{"formula": "RuCaSbF", "sg": "No. 129", "xc": "ML-DFT (r2SCAN)", "visible light transmission (VLT) through a 10 nm film [%]": 31.4}